Surrogate-model predictions

{"formula": "monoclinic HfO2", "case": "scandium substituting for hafnium next to interstitial nickel", "xc": "estimated HSE06", "binding energy evaluated at the conduction band's bottom [eV]": -0.07}
{"formula": "InGaZnO4", "sg": "P2/m", "case": "Nb occupying one In site immediately neighbouring Mg occupying one Ga site, an ordered alloy", "xc": "ML-HSE06", "energy lowering upon pairing, Mg_Ga(-1) + Nb_In(+2) → Mg_Ga–Nb_In(+1) [eV]": 0.7}
{"formula": "Ru", "sg": "P63/mmc", "case": "Cr migration by the vacancy mechanism, hcp, on Ru's site, paired with a vacancy of Ru", "xc": "ML-predicted r2SCAN", "rate-limiting migration barrier [eV]": 2.12}
{"formula": "β-Si₃N₄", "sg": "P6₃/m", "case": "vanadium in an interstitial position adjacent to carbon on the nitrogen site", "xc": "surrogate DFT-HSE06", "binding energy (positive if they attract) (C_N(0) + vanadium_i(+2) → C_N–vanadium_i(+2)) [eV]": 0.89}
{"formula": "beta-Ga2O3", "sg": "C2/m", "case": "Ge on Ga's site next to Ta on Ga's site", "xc": "ML-predicted HSE06", "binding energy (attraction positive) for Ge_Ga(+1) + Ta_Ga(+1) → Ge_Ga–Ta_Ga(+2) [eV]": -0.32}
{"formula": "α-quartz SiO2", "case": "C_i-Cr_i complex", "xc": "estimated HSE06", "energy gain upon C_i(-2) + Cr_i(0) → C_i–Cr_i(-2) [eV]": 1.71}
{"formula": "bixbyite In2O3", "sg": "Ia-3", "case": "Ga_O-P_In complex", "xc": "ML-HSE06", "reaction energy gain for Ga_O(+1) + P_In(+2) → Ga_O–P_In(+3) [eV]": 1.21}
{"formula": "rhombohedral LaAlO3", "case": "In occupying one Al site in the first coordination shell of Sr occupying one La site", "xc": "ML-predicted HSE06", "complex binding energy, In_Al(+1) + Sr_La(0) → In_Al–Sr_La(+1) [eV]": 0.22}
{"formula": "BN", "sg": "F-43m", "case": "nearest-neighbor pair of a Mn_i interstitial and a F atom occupying a N site", "xc": "ML-predicted HSE06", "remark": "shallow levels aren't counted", "+3/+2 thermodynamic level (from VBM) [eV]": 1.68}
{"formula": "Si-I", "case": "H_i interstitial beside substitutional iron on the silicon sublattice", "xc": "ML-HSE06", "remark": "shallow levels aren't counted", "transition level for 0/-1 relative to the VBM [eV]": 0.77}
{"formula": "NiSi", "case": "F(Si) diffusing via V(Si), orthorhombic", "xc": "ML-predicted r2SCAN", "rate-limiting migration barrier [eV]": 1.31}
{"formula": "zinc-blende ZnS", "sg": "F-43m", "case": "Ga on Zn's site next to a vacancy of S", "xc": "ML-HSE06", "remark": "shallow levels aren't counted", "+3/+1 ionization level above the VBM [eV]": 0.82}
{"formula": "ZnTe", "sg": "F-43m", "case": "B in place of one Zn atom paired with Mg in place of one Zn atom", "xc": "ML-HSE06", "pair binding energy for a Fermi level at mid-gap [eV]": 0.16}
{"formula": "alpha-Al2O3", "case": "Fe on Al's site next to Ge on Al's site", "xc": "ML-estimated HSE06", "remark": "shallow levels aren't counted", "+2/+1 level, VBM-referenced [eV]": 0.65}
{"formula": "wurtzite GaN", "sg": "P63mc", "case": "Y occupying one Ga site and Si substituting for Ga on neighbouring sites", "xc": "estimated HSE06", "binding energy (positive if they attract) (Si_Ga(+1) + Y_Ga(0) → Si_Ga–Y_Ga(+1)) [eV]": 0.14}
{"formula": "fluorite CeO2", "case": "P substituting for Ce beside a Ga_Ce substitution", "xc": "ML-predicted HSE06", "binding energy for all-neutral constituents [eV]": 3.11}
{"formula": "hexagonal La2O3", "case": "C on the O sublattice adjacent to a single C atom replacing O", "xc": "ML-estimated HSE06", "binding energy associated with C_O(-1) + C_O(-1) → C_O–C_O(-2) [eV]": 1.62}
{"formula": "monoclinic ZrO2", "case": "Li interstitial paired with one Cr atom in an interstitial position at nearest-neighbour distance", "xc": "ML-predicted HSE06", "binding energy (positive if they attract) (between neutral defects) [eV]": 0.78}
{"formula": "Si2N2O", "sg": "Cmc21", "case": "Al substituting for Si as a nearest neighbour of a single W atom replacing Si", "xc": "ML-estimated HSE06", "stabilization energy of the pair in Al_Si(-1) + W_Si(+1) → Al_Si–W_Si(0) [eV]": 0.84}
{"formula": "Hf0.5Zr0.5O2 in hafnia's polar orthorhombic form, with Hf and Zr in alternate (001) planes", "case": "Ti substituting for Zr beside substitutional La on the Zr sublattice", "xc": "ML-predicted HSE06", "binding energy of the pair in charge state 0 [eV]": 0.35}
{"formula": "zinc-blende InP", "sg": "F-43m", "case": "Cd on In's site next to Ta on In's site", "xc": "ML-HSE06", "charge-neutral pair binding energy [eV]": 1.55}
{"formula": "SnO2", "sg": "P42/mnm", "case": "As in interstitial configuration in the -1 charge state, rutile", "xc": "estimated r2SCAN", "rate-limiting migration barrier [eV]": 0.88}
{"formula": "fluorite CaF2", "case": "Ga on Ca's site next to Zn on Ca's site", "xc": "ML-HSE06", "neutral complex dissociation energy [eV]": 0.41}
{"formula": "α-quartz GeO2", "sg": "P3121", "case": "Na_Ge-H_i complex", "xc": "estimated HSE06", "binding energy (positive if they attract) (Na_Ge(+1) + H_i(+1) → Na_Ge–H_i(+2)) [eV]": 0.89}